| compound | space group | method | result |
|---|---|---|---|
| MnTi4O10 | I41/a | ML-HSE06 | ε∞ 6.01 |
| Ta4Al3Ge | P4/mmm | ML-r2SCAN | predicted band gap 0.00 eV |